Neural-network predictions for possibly hypothetical materials:

According to ML-r2SCAN+U+rVV10 and HSE06, MnNbVO<sub>6</sub> [P1] has a static dielectric constant κ of 22.9. According to ML-DFT (r2SCAN), the (110) surface of KAuCd3 [I4mm] has a vacuum work function of 3.17 eV. According to ML-DFT (r2SCAN), 3C-SiC(110) covered by CaAl<sub>2</sub> has an interfacial energy per unit area (γ<sub>int</sub>) of 1.93 J/m2. At the ML-DFT (r2SCAN) level, largely disordered Mo<sub>3</sub>Zr/a-Al<sub>2</sub>O<sub>3</sub>, with 2 O/nm² at the interface (remark: a learned potential made the glass) shows a work per unit area to separate the interface without relaxation of 2.81 J/m2. At the ML-DFT (r2SCAN) level, the a-SiO<sub>2</sub>/a-HfO<sub>2</sub> interface with Dy–Tm oxide interlayer (cation ratio 50:50, total cation dose 3.6×10¹⁴ cm⁻²) (remark: a learned potential made the glass; this method failed a lab check; the HfO2 is largely crystalline) shows a shift in threshold voltage of -0.316 V. At the ML-r2SCAN+rVV10 on a learned potential's paths level, Ag migration by the interstitial mechanism in LaAg2GaS4 [I222] (charge: 2, path: the easiest) shows a migration barrier E<sub>m</sub> of 0.12 eV. According to ML-DFT (r2SCAN), a neutral Si vacancy in NbSi2 [Cmcm] (Si-rich) has a ΔE<sub>f</sub> of 1.71 eV. At the ML-r2SCAN+rVV10 level, the TiN(100)–single-layer ZrSe<sub>2</sub> interface shows an energy per unit area to separate the interface into unrelaxed slabs of 1.00 J/m2. At the ML-DFT (r2SCAN) level, FeIr/a-ZrO<sub>2</sub> (remark: a learned potential made the glass; this method failed a lab check) shows a Φ<sub>m</sub>,eff of 4.61 eV. At the ML-r2SCAN+rVV10 level, amorphous Ge55Si9Se36 (remark: a learned potential made the glass) shows an elastic modulus (E) of 47.5 GPa. At the ML-DFT (r2SCAN) level, amorphous Co<sub>61</sub>B<sub>39</sub> alloy (at.%) (remark: a learned potential made the glass) shows a density ρ of 7.77 g/cm^3. At the ML-DFT (r2SCAN) level, InAlAs<sub>2</sub>(110) covered by NiGa shows an interfacial energy per unit area (γ<sub>int</sub>) of 0.93 J/m2. At the ML-DFT (PBEsol) level, the (101) facet of ditantalum silicide (Ta<sub>2</sub>Si) [I4/mcm] shows a vacuum work function of 4.09 eV. At the ML-DFT (r2SCAN) level, one strontium and one lanthanum atom with their lattice sites swapped in SrLaPt [F-43m] (charge: 0) shows a site-exchange energy for two neighboring atoms of -0.24 eV. According to ML-DFT (r2SCAN), UCo<sub>5</sub>ReB [Pmma] (remark: without LO-TO splitting) has a highest phonon wavenumber at q = 0 (without LO–TO splitting) of 613 cm^-1. According to ML-hybrid DFT (HSE06), TbTiVN<sub>4</sub> [Pnma] (remark: 4f levels left out) has an estimated bandgap energy of 1.95 eV. At the ML-DFT (r2SCAN) level, Hf<sub>3</sub>Zn<sub>4</sub>Ga<sub>2</sub> (10-1) [C2/m] shows a surface formation energy of 1.75 J/m2. At the ML-DFT (r2SCAN) level, MgAl<sub>2</sub>GeAs<sub>4</sub> (110) [Pmn2<sub>1</sub>] shows an ionization potential of 5.40 eV. At the ML-hybrid DFT (HSE06) level, Mg<sub>3</sub>Fe<sub>3</sub>SbGe<sub>2</sub>O<sub>14</sub> [P321] shows an electronic part of the relative permittivity (ε<sub>el</sub>) of 3.45. According to ML-hybrid DFT (HSE06), Li<sub>3</sub>TlCl<sub>6</sub> [R3] has an estimated bandgap energy of 3.51 eV. According to ML-DFT (r2SCAN), an isolated Ge solute atom in hafnium (Hf) [P6<sub>3</sub>/mmc] has a heat of solution with respect to the pure elemental solute of -0.63 eV. At the ML-r2SCAN+U+rVV10 level, Mn<sub>3</sub>TiO<sub>8</sub> [R-3m] shows an effective mass of holes of 3.7 m_0. At the ML-DFT (PBEsol) level, Ba<sub>6</sub>NiIn<sub>2</sub> [P-62m] shows a bulk modulus K of 17.5 GPa. According to ML-r2SCAN+rVV10 with HSE06 band edges, monolayer PdSe2 on HfN(100) (remark: this method failed a lab check) has a Schottky barrier Φ<sub>n</sub> of 1.00 eV. At the ML-r2SCAN+rVV10 level, Mg<sub>7</sub>Sn<sub>4</sub> [Fddd] shows an estimated bandgap energy of 0.00 eV. According to an ML model of a dielectric-dependent hybrid + spin-orbit coupling, the junction between CaZrO<sub>3</sub> and YAlO<sub>3</sub> on PrScO<sub>3</sub>(001) (remark: this method failed a lab check) has a CBO (YAlO<sub>3</sub> relative to CaZrO<sub>3</sub>) of 0.87 eV. At the ML-r2SCAN+rVV10 with HSE06 band edges level, VIr<sub>3</sub>(100) [Pm-3m] on a RbAgO(101) [I4/mmm] substrate (remark: this method failed a lab check) shows a Schottky barrier Φ<sub>n</sub> of 0.64 eV. At the ML-r2SCAN with HSE06 band edges level, Au2Ga on Si(110) (remark: this method failed a lab check) shows a Schottky barrier Φ<sub>n</sub> of 0.77 eV. According to ML-r2SCAN+rVV10, SrPdWO<sub>6</sub> [P-31c] has a G of 43.5 GPa. At the ML-r2SCAN+rVV10 level, YGa<sub>2</sub>AlO<sub>6</sub> [C2/m] shows a G of 75 GPa. According to ML-DFT (r2SCAN), SrZnGe<sub>2</sub>O<sub>6</sub> [C2/c] has an electron effective mass m* of 0.36 m_0. At the ML-r2SCAN+rVV10 with HSE06 band edges level, the GaAs(110) [F-43m]/MgF<sub>2</sub>(110) [P4<sub>2</sub>/mnm] heterointerface shows a VBO (GaAs relative to MgF<sub>2</sub>) of 6.37 eV.